Estimated by a model fitted to DFT

Within ML-HSE06, tantalum at a zirconium site next to an Y_Hf substitution in HfZrO4 (space group Pc) (an ordered alloy) is found to have a binding energy (positive if they attract) (between neutral defects) of 4.35 eV.
Within ML-estimated HSE06, substitutional Br on the O site with an extra C atom between lattice sites as its nearest neighbour in α-Al2O3 is found to have a charge-conserving binding energy for Br_O(+1) + C_i(-2) → Br_O–C_i(-1) of 1.61 eV.